Surrogate-model predictions

With ML-predicted r²SCAN+rVV10, we obtain for Fm-3m KBr(100) on Pbca HfO2(010) a work of separation of 0.56 J/m².

Calculations on LaRh$_2$(100) on a Ta$_3$N$_5$(110) substrate with ML-predicted r²SCAN+rVV10 (remark: this method failed a lab check: work of separation) yield a work of separation of 2.59 J/m².

Calculations on I4/m Ta4N5(100) on P4/nmm BaHCl(001) with ML-predicted r²SCAN+rVV10 (remark: this method failed a lab check: work of separation) yield a work of separation of 0.69 J/m².

With ML-predicted r²SCAN+rVV10, we obtain for V$_3$Sn(100) on a MnF$_2$(100) substrate (remark: this method failed a lab check: work of separation) a work of separation of 1.85 J/m².

With ML-predicted r²SCAN+rVV10, we obtain for Rh(001) on TiSi2(111) (C54 structure) (remark: this method has passed no lab check, and failed one on pairs that react) a work of separation of 5.27 J/m².

With ML-predicted r²SCAN+rVV10, we obtain for PbS(110) on a SrS$_2$(001) substrate a work of separation of 0.68 J/m².

Calculations on MgGeP$_2$(101) on a MnO$_2$(110) substrate with ML-predicted r²SCAN+rVV10 yield a work of separation of 1.76 J/m².

With ML-predicted r²SCAN+rVV10, we obtain for AgMg(110) on SiO$_2$(111) (α-cristobalite structure) (remark: this method failed a lab check: a work of adhesion's change between two substrates) a work of separation of 0.94 J/m².

With ML-predicted r²SCAN+rVV10, we obtain for P6/mmm LaGa2(10-12) on F-43m InP(110) (remark: this method failed a lab check: work of separation) a work of separation of 1.76 J/m².

With ML-predicted r²SCAN+rVV10, we obtain for K$_2$S(110) on a rhombohedral LaAlO$_3$(11$\bar{2}$0) substrate a work of separation of 0.76 J/m².

Calculations on HfMo$_2$(111) on a LaMg$_3$(111) substrate with ML-predicted r²SCAN+rVV10 yield a work of separation of 3.68 J/m².

With ML-predicted r²SCAN+rVV10, we obtain for Sr(001) on GeO$_2$(0001) (quartz structure) (remark: this method failed a lab check: a work of adhesion's change between two substrates) a work of separation of 2.34 J/m².

Calculations on BaPd(010) on an YPtSb(110) substrate with ML-predicted r²SCAN+rVV10 (remark: this method failed a lab check: work of separation) yield a work of separation of 1.26 J/m².

With ML-predicted r²SCAN+rVV10, we obtain for P63/mmc Pm(0001) on Pm-3m TmAu(111) a work of separation of 2.34 J/m².

With ML-predicted r²SCAN+rVV10, we obtain for Fm-3m Cu(110) on I-42d ZnSnSb2(110) (remark: this method failed a lab check: work of separation) a work of separation of 2.14 J/m².

Calculations on PtSi(011) on a K$_2$SO$_4$(100) substrate with ML-predicted r²SCAN+rVV10 (remark: this method failed a lab check: work of separation) yield a work of separation of 0.61 J/m².

Calculations on BaHCl(001) on a KAlF$_4$(001) substrate with ML-predicted r²SCAN+rVV10 yield a work of separation of 0.08 J/m².

With ML-predicted r²SCAN+rVV10, we obtain for Fm-3m Au(100) on P4/mmm CuAu(101) a work of separation of 2.6 J/m².

Calculations on TiO$_2$(110) (P4$_2$/mnm) on a ScAl$_3$C$_3$(0001) substrate with ML-predicted r²SCAN+rVV10 yield a work of separation of 2.11 J/m².

With ML-predicted r²SCAN+rVV10, we obtain for Fd-3m LuIr2(100) on P4/mmm SrNb4O6(001) a work of separation of 1.96 J/m².

Calculations on HfC(100) on a Sb$_2$Se$_3$(100) substrate with ML-predicted r²SCAN+rVV10 (remark: this method failed a lab check: work of separation) yield a work of separation of 0.57 J/m².

Calculations on Ni$_3$Si(110) on a TaS$_3$(10$\bar{1}$) substrate with ML-predicted r²SCAN+rVV10 yield a work of separation of 2.09 J/m².

With ML-predicted r²SCAN+rVV10, we obtain for P4/mbm Ta3B2(110) on Pm-3m Sc3InN(110) a work of separation of 3.08 J/m².

Calculations on Pnma SnSe(100) on R-3m RbSmS2(11-20) with ML-predicted r²SCAN+rVV10 yield a work of separation of 0.53 J/m².

With ML-predicted r²SCAN+rVV10, we obtain for Co$_2$AlSi$_2$(0001) on a Bi$_4$O$_7$(010) substrate (remark: this method failed a lab check: work of separation) a work of separation of 1.65 J/m².

With ML-predicted r²SCAN+rVV10, we obtain for Ag(100) on a ThCl$_4$(001) substrate (remark: this method failed a lab check: work of separation) a work of separation of 0.41 J/m².

With ML-predicted r²SCAN+rVV10, we obtain for P63/mmc Ru(0001) on P6/mmm YCo5(0001) a work of separation of 4.43 J/m².

With ML-predicted r²SCAN+rVV10, we obtain for SrCl$_2$(111) on a SrHCl(001) substrate a work of separation of 0.28 J/m².

Calculations on CuTe(001) on a W$_2$C(010) substrate with ML-predicted r²SCAN+rVV10 yield a work of separation of 1.66 J/m².

With ML-predicted r²SCAN+rVV10, we obtain for YB$_4$(100) on a ScB$_2$(0001) substrate a work of separation of 3.32 J/m².

Calculations on Os(10$\bar{1}$0) on a Nb$_3$Se$_4$(11$\bar{2}$0) substrate with ML-predicted r²SCAN+rVV10 yield a work of separation of 2.15 J/m².

With ML-predicted r²SCAN+rVV10, we obtain for P63/mmc V2AlC(10-10) on Fm-3m Cu(110) a work of separation of 2.29 J/m².